Estimated by a model fitted to DFT

polar orthorhombic HfO2, Sn on the Hf site beside a N_O substitution | surrogate HSE06 (remark: shallow levels aren't counted) | -1/-3 level, VBM-referenced 5.02 eV
zinc-blende GaAs, vacancy on the Ga sublattice paired with one Zr atom in place of a host Ga atom at nearest-neighbour distance | estimated HSE06 (remark: shallow levels aren't counted) | 0/-1 charge-state transition energy above the VBM 0.2 eV
4H-SiC, one Sc atom in place of a host Si atom and Pd at a site normally held by C on neighbouring sites | ML-HSE06 (remark: shallow levels aren't counted) | transition level above valence band (0/-1) 1.92 eV
rutile GeO2 in P42/mnm, Mo on Ge's site next to interstitial Li | surrogate HSE06 | binding energy for E_F pinned at the conduction band's bottom 0.24 eV
wurtzite GaN, carbon substituting for nitrogen paired with a carbon interstitial | ML-predicted HSE06 | binding energy when E_F lies at the valence band's top 1.9 eV
AlN in P63mc, interstitial C atoms carrying total charge +4, wurtzite | ML-estimated r2SCAN | migration barrier 1.9 eV
garnet Y3Al5O12, diffusing Cd interstitials, q = +2 | surrogate r2SCAN | migration barrier 0.71 eV
monoclinic ZrO2 in P21/c, monoclinic, complex of fluorine at the oxygen position and vanadium in an interstitial position | estimated HSE06 hybrid DFT (remark: shallow levels aren't counted) | transition level above valence band (0/-1) 4.94 eV